Output of a DFT surrogate for materials that may not exist (not calculations).

At the ML-r²SCAN with HSE06 band edges level, a F-for-O substitution in lutetium niobate in I41/a, no. 88 (Δμ at the growth limit of lowest defect ΔHf) (remark: further charges may be stable) shows a formation energy with Fermi level at valence band top (charge -1) of 6.2 eV.

At the ML-r²SCAN+rVV10 level, Ta2Bi2O in P-1, no. 2 shows a cohesive energy of 5.7 eV/atom.